Estimated by a model fitted to DFT

Within ML-estimated r²SCAN+rVV10, Ir$_{3}$Si(101) covered by Ir$_{2}$Si(001) is found to have a separation work of 4.2 J/m^2.
LaSeF(10-10) covered by CrB(010) was studied in ML-estimated r²SCAN+rVV10 (remark: this method failed a lab check: work of separation), where its separation work equals 0.7 J/m^2.
Ba$_{2}$BiSbO$_{6}$(0001) covered by AlN(0001)B was studied in ML-estimated r²SCAN+rVV10, where its separation work equals 2.6 J/m^2.
the Si-terminated RuSi(111)/CoAl(110) interface was studied in ML-estimated r²SCAN+rVV10 (remark: this method has passed no lab check, and failed one on pairs that react), where its ideal work of separation (W$_{sep}$) equals 3.5 J/m^2.
Fm-3m Co2FeAl(110) on F-43m TmNiSb(110) was studied in ML-estimated r²SCAN+rVV10 (remark: this method failed a lab check: work of separation), where its separation work equals 2.8 J/m^2.
Within ML-estimated r²SCAN+rVV10, SrTl(111) covered by hexagonal Co(0001) is found to have a separation work of 2.2 J/m^2.
Within ML-estimated r²SCAN+rVV10, trigonal La$_{2}$O$_{3}$(0001) covered by Mo$_{3}$Ga(111) (remark: this method failed a lab check: work of separation) is found to have a separation work of 2.5 J/m^2.
Within ML-estimated r²SCAN+rVV10, Fm-3m Ni(110) on Fm-3m Rh(100) is found to have a separation work of 4.3 J/m^2.
LiNbO$_{2}$(0001) covered by AgGaSe$_{2}$(103) was studied in ML-estimated r²SCAN+rVV10, where its separation work equals 0.8 J/m^2.
Within ML-estimated r²SCAN+rVV10, GaP(110) covered by ZrMo$_{2}$(111) (remark: this method failed a lab check: work of separation) is found to have a separation work of 3.2 J/m^2.
I4/mcm Ta5Si3(101) on P3121 GeO2(10-10) was studied in ML-estimated r²SCAN+rVV10 (remark: this method failed a lab check: work of separation), where its separation work equals 3.8 J/m^2.
Ag(100) covered by Nb$_{2}$B$_{3}$(010) was studied in ML-estimated r²SCAN+rVV10, where its separation work equals 2.7 J/m^2.
LaRh(010) covered by Ba$_{3}$SnO(100) was studied in ML-estimated r²SCAN+rVV10, where its separation work equals 1.1 J/m^2.
Im-3m Nb(110) on I-43d Bi4Si3O12(110) was studied in ML-estimated r²SCAN+rVV10 (remark: this method failed a lab check: work of separation), where its separation work equals 2.7 J/m^2.
TaN(10-10) [P-62m] covered by LaSe(100) was studied in ML-estimated r²SCAN+rVV10, where its separation work equals 2.3 J/m^2.
Within ML-estimated r²SCAN+rVV10, P63/mmc Mo2GaC(10-10) on Fm-3m GdSb(100) is found to have a separation work of 1.8 J/m^2.
Within ML-estimated r²SCAN+rVV10, Re(10-10) covered by TaP(001) is found to have a separation work of 5.6 J/m^2.
the ZnGa$_{2}$O$_{4}$(001)/Ag(001) interface was studied in ML-estimated r²SCAN+rVV10 (remark: this method failed a lab check: a work of adhesion's change between two substrates), where its ideal work of separation (W$_{sep}$) equals 1.1 J/m^2.
Within ML-estimated r²SCAN+rVV10, MgGeP$_{2}$(001) covered by NbAu$_{2}$(11-20) (remark: this method failed a lab check: work of separation) is found to have a separation work of 2.6 J/m^2.
SrNb$_{4}$O$_{6}$(001) covered by ZrSi(111) was studied in ML-estimated r²SCAN+rVV10, where its separation work equals 1.3 J/m^2.
Within ML-estimated r²SCAN+rVV10, the NbN(110)/CuZn(110) interface (remark: this method has passed no lab check, and failed one on pairs that react) is found to have an ideal work of separation (W$_{sep}$) of 2.7 J/m^2.
Within ML-estimated r²SCAN+rVV10, the zinc blende-structured SiC(110)/La(001) interface (remark: this method failed its lab check) is found to have an ideal work of separation (W$_{sep}$) of 2.8 J/m^2.
Within ML-estimated r²SCAN+rVV10, Nb$_{3}$B$_{2}$(110) covered by YH$_{2}$(110) is found to have a separation work of 2.5 J/m^2.
the C54-structured TiSi$_{2}$(010)/Ni(001) interface was studied in ML-estimated r²SCAN+rVV10 (remark: this method has passed no lab check, and failed one on pairs that react), where its ideal work of separation (W$_{sep}$) equals 4.9 J/m^2.